Task: estimate the ML-DFT-r2SCAN result for lanthanum zirconium oxide glass (La₀.₈₆Zr₀.₁₄O₁.₅₇) (remark: a learned potential made the glass).
Answer: DC dielectric constant 27

Q: What does ML-r2SCAN+rVV10 with HSE06 band edges give for the zinc chromite (100)/Sr₃Ti₂O₇ (001) heterojunction?
A: The VBO (film − the substrate) is -0.5 eV.

Q: What does ML-DFT-r2SCAN give for Ba5Ca4Mg in P4/mmm?
A: The free-carrier plasma frequency is 2.0 eV.

Task: estimate the ML-DFT-r2SCAN result for amorphous Zr32Ti43Hf25 (remark: a learned potential made the glass; the modulus is about 15% above a fully relaxed glass's).
Answer: Young's modulus 74 GPa